Values estimated by a neural network for real and hypothetical materials (not simulated directly)

We ran ML-r2SCAN on ScRu/ZnS (001) and found that its specific interface energy γi is -0.8 J/m². When the interface between Cu and a-SiO₂ is calculated with ML-r2SCAN (remark: a learned potential made the glass; this method failed a lab check), the EWF is 4.1 eV. When a (023)-oriented surface of Er₃Ag₄Hg₃Pt₂ intermetallic in No. 63 is calculated with ML-LDA, the surface energy γ is 1.3 J/m². When Lu₂ScAg₃Te₂S₄ in No. 164 is calculated with ML-r²SCAN+rVV10, the electron band mass is 0.9 m_0. When lithium copper sulfide (LiCuS) in No. 70 is calculated with ML-r²SCAN+rVV10, the ΔHf is -0.8 eV/atom. When Tl₄SbHF₂ in No. 10 is calculated with ML-r²SCAN+rVV10, the electron band mass is 0.24 m_0. We ran ML-r2SCAN on the interface between Co₃Ir and a-HfO₂, with 2 interfacial O atoms per nm² (remark: a learned potential made the glass; this method failed a lab check) and found that its EWF is 4.8 eV. When a neutral vacant Sb site (Vac_{Sb}) in TaSb₃O₈ in No. 1 (antimony chemical potential at its upper limit) is calculated with ML-r2SCAN, the energy of formation is 5.9 eV.